Surrogate-model predictions

Q: What does ML-predicted HSE06 give for a Sr substitutional on Si adjacent to a S substitutional on C (Sr_Si–S_C) in beta-silicon carbide?
A: The binding energy (positive if they attract) (S_C(+2) + Sr_Si(-1) → S_C–Sr_Si(+1)) is 1.67 eV.

Task: estimate the ML-HSE06 result for Al on Ga's site next to As on O's site in beta-Ga2O3 (C2/m).
Answer: binding energy (positive if they attract) (Al_Ga(0) + As_O(+1) → Al_Ga–As_O(+1)) -0.07 eV

Q: What does ML-predicted HSE06 give for a Sb substitutional on Hf adjacent to a P substitutional on O (Sb_Hf–P_O) in zircon-type hafnium orthosilicate?
A: The binding energy (positive if they attract) (P_O(-1) + Sb_Hf(-1) → P_O–Sb_Hf(-2)) is 0.53 eV.

Q: What does surrogate HSE06 give for interstitial F next to interstitial Li in α-quartz SiO2 (P3221)?
A: The binding energy (positive if they attract) (F_i(-1) + Li_i(+1) → F_i–Li_i(0)) is 1.49 eV.

Q: What does ML-estimated HSE06 give for a Zn substitutional on Mg adjacent to a Ti substitutional on Mg (Zn_Mg–Ti_Mg) in periclase (magnesia)?
A: The binding energy (positive if they attract) (Fermi level at the conduction band's bottom) is 0.25 eV.

Task: estimate the ML-predicted HSE06 result for Ge on Y's site next to interstitial Ni in cubic Y2O3 (Ia-3).
Answer: binding energy (positive if they attract) (Ge_Y(+1) + Ni_i(0) → Ge_Y–Ni_i(+1)) 1.02 eV

Task: estimate the ML-estimated HSE06 result for C on Se's site next to Nb on W's site in 2H-WSe2 (P63/mmc).
Answer: binding energy (positive if they attract) (C_Se(0) + Nb_W(-1) → C_Se–Nb_W(-1)) -0.04 eV

Q: What does ML-HSE06 give for La on Zr's site next to interstitial Cl in monoclinic ZrO2 (P21/c)?
A: The binding energy (positive if they attract) (La_Zr(-1) + Cl_i(-1) → La_Zr–Cl_i(-2)) is 0.42 eV.

Q: What does ML-HSE06 give for a Sn substitutional on Al adjacent to a Ga substitutional on La (Sn_Al–Ga_La) in rhombohedral lanthanum aluminum oxide (R-3c, #167)?
A: The binding energy (positive if they attract) (Ga_La(-2) + Sn_Al(+1) → Ga_La–Sn_Al(-1)) is 0.59 eV.

Task: estimate the ML-estimated HSE06 result for Sr on Ga's site next to Y on In's site in InGaZnO4 (P2/m) (an ordered alloy).
Answer: binding energy (positive if they attract) (Sr_Ga(0) + Y_In(0) → Sr_Ga–Y_In(0)) 0.06 eV

Q: What does ML-HSE06 give for a Se substitutional on N adjacent to a Cl substitutional on N (Se_N–Cl_N) in wurtzite aluminum nitride (P63mc, #186)?
A: The binding energy (positive if they attract) (Cl_N(+2) + Se_N(+1) → Cl_N–Se_N(+3)) is -0.88 eV.

Q: What does ML-predicted HSE06 give for Mg on Hf's site next to interstitial Co in HfO2 (Pca21)?
A: The binding energy (positive if they attract) (Mg_Hf(-2) + Co_i(0) → Mg_Hf–Co_i(-2)) is 0.56 eV.